{"compound": "Ge₂SiTe₄", "space_group": "#14", "system": "silicon vacancy, at the defect's most favorable μ limit", "method": "ML-r2SCAN+rVV10 with HSE06 band edges", "remark": "further charges may be stable", "midgap formation energy [eV]": 0.61}
{"compound": "amorphous Sb32Ge12Si9Te40Se7", "method": "ML-r2SCAN+D3", "remark": "a learned potential made the glass", "predicted band gap (tail states excluded) [eV]": 1.07}